Y6Ag4SnIr (space group P4/mmm) was studied in ML-DFT-r2SCAN, where its V/N equals 23.6 Å3/atom.
Within ML-r2SCAN+rVV10, In2BiTe3Pd3 (space group No. 121) is found to have a color coordinate L* of 77.4.
Within ML-DFT-r2SCAN, NiAu3 (space group No. 123) is found to have a visible transmittance T_vis at a film thickness of 10 nm of 27.0 %.
Ba2ZnSbN6 (space group No. 225) was studied in ML-r2SCAN+rVV10, where its magnetic moment equals 0.001 μB/atom.
CdAu2SiS4 (space group No. 122) was studied in ML-DFT-r2SCAN, where its electron effective mass m_e* along the c direction equals 0.263 m_e.
Within ML-DFT-r2SCAN, K2UB2O7 (space group No. 154) is found to have an elastic constant C12 of 41 GPa.
Hf0.59Ge0.34Sr0.07O1.93 glass was studied in ML-r2SCAN+rVV10 (remark: a learned potential made the glass), where its ⟨CN_cation⟩ equals 5.74.
BaRh6P4 (space group No. 139) was studied in ML-DFT-r2SCAN, where its reflectance at the dip minimum equals 46.7 %.